Estimated by a model fitted to DFT

Q: What does ML-predicted r²SCAN+rVV10 give for the ZrC(001) (rock salt type)–Pt(001) interface (remark: this method has passed no lab check, and failed one on pairs that react)?
A: The work of separation is 3.9 J/m².